Predictions of a model fitted to DFT:

ML-r2SCAN+U gives the (0001) surface of SrInMoF6 (P-31c) an ionization energy of 5.8 eV. ML-r2SCAN meta-GGA predicts that a (1 3 -3)-oriented surface of Mg2ZnS3 (Cc) has an ionization energy of 6.6 eV. ML-r2SCAN+rVV10 gives a (10-14)-oriented surface of Cd4CsP3 (R-3m) an ionization energy of 3.6 eV. ML-r2SCAN meta-GGA gives a (0 1 0)-oriented surface of BeCdO2 (Pna21) an ionization energy of 6.1 eV.